Estimates for ideal, clean interfaces

- Ag(001) on NaF(110) (rock salt structure): estimated r²SCAN+rVV10 (remark: this method failed a lab check: a work of adhesion's change between two substrates) work of separation 0.5 J/m²
- PdTe2(0001) on top of KYS2(0001): estimated r²SCAN+rVV10 (remark: this method failed a lab check: work of separation) work of separation 0.3 J/m²
- Sn(100) on top of CuBSe2(110): estimated r²SCAN+rVV10 (remark: this method failed a lab check: work of separation) work of separation 0.5 J/m²
- P63/mmc Mg(0001) on P6/mmm CoSn(10-10): estimated r²SCAN+rVV10 work of separation 2.2 J/m²